All results below come from a machine-learned surrogate that estimates what the named method would give; none is a calculation or measurement. Some random noise has been added.

With ML-estimated HSE06, the incremental binding energy (separate cluster and interstitial minus the combined complex, all neutral) for the defect in silicon made by adding vanadium at an interstitial site to a vacant site bordered by two Be in substitutional positions is about 2.24 eV.
Evaluating the work of separation for a layer of Cr(110) on a substrate of Ta2C(0001) (anti-CdI2 structure) with 4.4 atoms of N per square nanometre sandwiched between them (remark: this method has passed no lab check, and failed one on pairs that react) with ML-estimated r2SCAN+rVV10 gives 4.91 J/m2.
Checked the ML-estimated r2SCAN relaxed work of separation for Pd(111) on rutile-type SnO2(110) with F at 6.2 atoms per nm² where the two meet (remark: not checked against measurements) and got about 1.5 J/m2.
For Sc at a site normally held by Si adjacent to the Si vacancy in SiGe, ordered as zinc blende (the real alloy is random), the binding energy (drop in energy from two distant neutral defects to one neutral pair) expected from ML-estimated HSE06 is 2.41 eV.
The entry for Sc(0001) deposited over H at a coverage of 2/3 ML on CrB-type VB(111) (remark: this method has passed no lab check, and failed one on pairs that react) records the ML-estimated r2SCAN+rVV10 relaxed work of separation as about 3.4 J/m².
